* K2AgInCl6 (space group P21/c, #14): ML-r2SCAN+rVV10 formation enthalpy -1.66 eV/atom